# Estimates from a network trained on simulations for known or invented materials

Q: What does ML-DFT-r2SCAN give for YAg₂Si₂ (I4/mmm, No. 139)?
A: The bulk resistivity at room temperature is 12.0 μΩ·cm.

Q: What does ML-DFT-r2SCAN give for Mn₆Al₃Zn₃B₂₀ (Immm, No. 71)?
A: The bulk resistivity at room temperature is 37.3 μΩ·cm.

Task: estimate the ML-DFT-PBEsol result for TmLu₃Al₉Ag₆Au₂ (R3, No. 146).
Answer: bulk resistivity at room temperature 21.9 μΩ·cm

Q: What does ML-DFT-r2SCAN give for YNi₄Al (Cmmm, No. 65)?
A: The bulk resistivity at room temperature is 12.9 μΩ·cm.

Q: What does ML-DFT-r2SCAN give for Ti₆V₃ZnMo₄Pt₆ (P4mm, No. 99)?
A: The bulk resistivity at room temperature is 32.9 μΩ·cm.

Task: estimate the ML-DFT-PBEsol result for LaIrGe₂Si (I4mm, No. 107).
Answer: bulk resistivity at room temperature 27.0 μΩ·cm

Q: What does ML-DFT-r2SCAN give for Cu10GaAl6 (P-31m)?
A: The bulk resistivity at room temperature is 7.5 μΩ·cm.

Q: What does ML-DFT-r2SCAN give for YGeTe (P4/nmm, No. 129)?
A: The bulk resistivity at room temperature is 29.5 μΩ·cm.